Properties predicted by machine learning for real and hypothetical materials (not calculations):

When YRh2/AlGaN2(10-10) is calculated with ML-r2SCAN with HSE06 band edges (remark: this method failed a lab check), the electron barrier is 2.34 eV.

We ran ML-r2SCAN with HSE06 band edges on NbPt2 on β-Ga2O3(-201) (remark: this method failed a lab check) and found that its electron barrier is 0.21 eV.

We ran ML-r2SCAN with HSE06 band edges on Nb3Sb/CdZnTe2(001) (remark: this method failed a lab check) and found that its electron barrier is 0.84 eV.

When Fe3Ge on Si(110) is calculated with ML-r2SCAN with HSE06 band edges (remark: this method failed a lab check), the electron barrier is 0.44 eV.

When TiAl3/ZnTe(001) is calculated with ML-r2SCAN with HSE06 band edges (remark: this method failed a lab check), the electron barrier is 1.09 eV.

When ZrOs2 on diamond(001) is calculated with ML-r2SCAN with HSE06 band edges (remark: this method failed a lab check), the electron barrier is 3.89 eV.

We ran ML-r2SCAN with HSE06 band edges on Mo3S4/4H-SiC(000-1) (remark: this method failed a lab check) and found that its electron barrier is 1.64 eV.

When HfGe2/AlGaN2(0001) is calculated with ML-r2SCAN with HSE06 band edges (remark: this method failed a lab check), the electron barrier is 1.15 eV.